ML estimates for known or invented materials.

[ML-r2SCAN shifted to the HSE06 gap] Li1 N1 O3 (P1̄, No. 2): birefringence at long wavelengths = 0.33
[ML-r2SCAN shifted to the HSE06 gap] Ag1 O24 P6 Zr4 (P1̄, No. 2): birefringence at long wavelengths = 0.222